# A fitted model's guesses for real and hypothetical materials (not simulated directly)

## tetragonal YSc2Al9 (P4/mmm, no. 123)
ML-r²SCAN results
E_form (SOC): -0.46 eV atom⁻¹

## orthorhombic YCoMg2 (Cmcm, no. 63)
ML-r²SCAN results
elastic constant C13: 45 GPa